Within ML-r2SCAN+rVV10, a film of MoC(10-11) [P-6m2] on MgTe2(100) [Pa-3], fit 2 (remark: this method failed a lab check) is found to have a work of separation of 1.73 J/m².

Within ML-r2SCAN+rVV10, a film of CaAgP(10-10) [P-62m] on Si(111) [Fd-3m] (remark: this method failed a lab check) is found to have a work of separation of 2.34 J/m².

a film of LaCuOS(001) [P4/nmm] on SrCN2(11-20) [R-3m] was studied in ML-r2SCAN+rVV10 (remark: this method failed a lab check), where its work of separation equals 1.01 J/m².

C2/c NdNbO4(22-1) on P63/mmc La(0001) was studied in ML-r2SCAN+rVV10 (remark: this method failed a lab check), where its work of separation equals 1.94 J/m².

a film of BeO2H2(011) [P212121] on HfN(100) [Fm-3m], fit 2 was studied in ML-r2SCAN+rVV10 (remark: this method failed a lab check), where its work of separation equals 1.22 J/m².

Within ML-r2SCAN+rVV10, a film of InAs(111)A [F-43m] on YSF(0001) [P63/mmc] (remark: this method failed a lab check) is found to have a work of separation of 0.69 J/m².

Within ML-r2SCAN+rVV10, P212121 GeF2(100) on Fm-3m Cu(100), fit 4 (remark: this method failed a lab check) is found to have a work of separation of 0.81 J/m².

Within ML-r2SCAN+rVV10, a film of CoSi2(111) [Fm-3m] on WO3(001) [P4/nmm] (remark: this method failed a lab check) is found to have a work of separation of 1.13 J/m².

a film of Cr2AlC(0001) [P63/mmc] on Ti3AlN(100) [Pm-3m] was studied in ML-r2SCAN+rVV10 (remark: this method failed a lab check), where its work of separation equals 4.42 J/m².

a film of LaPd3(110) [Pm-3m] on Gd2Ti2O7(110) [Fd-3m], fit 2 was studied in ML-r2SCAN+rVV10 (remark: this method failed a lab check), where its work of separation equals 1.28 J/m².

Pm-3m LiTl(110) on P63mc AlN(10-10), fit 2 was studied in ML-r2SCAN+rVV10 (remark: this method failed a lab check), where its work of separation equals 1.41 J/m².

a film of MgO(100) [Fm-3m] on CoB(210) [Pnma] was studied in ML-r2SCAN+rVV10 (remark: this method failed a lab check), where its work of separation equals 1.15 J/m².